Formula	Space group	Case	Functional	Result
ScAl₃N₄	P6₃mc	-	ML-DFT-r2SCAN	high-frequency dielectric constant ε_∞ 4.84
RhPtSn₄	P4/mmm	Pt/Rh site exchange, charge: 0	ML-DFT-r2SCAN	energy cost of swapping two nearby atoms 0.34 eV